Machine-learning estimates, not calculations

Calculations on substitutional I on the O site as a nearest neighbour of Nb substituting for Hf in m-HfO2 with surrogate HSE06 yield a binding energy (positive if they attract) (I_O(+7) + Nb_Hf(+1) → I_O–Nb_Hf(+8)) of -1.14 eV.